Machine-learning estimates, not calculations

CaTi2O4 (001) grown on CuRhO2 (11-20) by ML-r2SCAN+rVV10 (remark: this method failed a lab check: work of separation) → interface separation energy 2.7 J m-2
Ni2Si (001) grown on La2O2Te (103) by ML-r2SCAN+rVV10 (remark: this method failed a lab check: work of separation) → interface separation energy 1.4 J m-2
NbB2 (10-11) grown on PtAs2 (110) by ML-r2SCAN+rVV10 (remark: this method failed a lab check: work of separation) → interface separation energy 2.2 J m-2
TaB (010) grown on RbI (110) by ML-r2SCAN+rVV10 (remark: this method failed a lab check: work of separation) → interface separation energy 0.6 J m-2